Estimated by a model fitted to DFT

{"compound": "monoclinic HfO2", "space_group": "P21/c", "system": "In on Hf's site next to interstitial Ni", "method": "ML-estimated DFT-HSE06", "binding energy of the complex (In(Hf)⁻¹ + Niᵢ⁺³ ⇌ (In(Hf)-Niᵢ)⁺², energy cost of separating the pair) [eV]": 1.13}
{"compound": "hexagonal Si₃N₄", "space_group": "P6₃/m, no. 176", "system": "Zn diffusing interstitially, β-phase, net charge 0", "method": "ML-predicted DFT-r2SCAN", "migration barrier [eV]": 0.14}
{"compound": "zinc blende SiC", "system": "Al–Sn complex (Al(Si)–Sn(Si))", "method": "ML-estimated DFT-HSE06", "binding energy of the complex (neutral defects, energy cost of separating the pair) [eV]": 0}
{"compound": "zinc blende GaAs", "system": "B–F complex (B(Ga)–Fᵢ)", "method": "surrogate DFT-HSE06", "binding energy of the complex (E_F at the VBM, energy cost of separating the pair) [eV]": 0.27}